Estimated by a model fitted to DFT

With surrogate HSE06, we obtain for the nearest-neighbour pair of Ga at a site normally held by Zr and the Ag_Zr substitutional defect in monoclinic ZrO2 (remark: shallow levels aren't counted) a +1/0 level, VBM-referenced of 0.45 eV. With ML-predicted HSE06, we obtain for the nearest-neighbour pair of one Al atom in place of a host Hf atom and the Cu interstitial in monoclinic HfO2 (P21/c) a neutral-state association energy of 5.22 eV.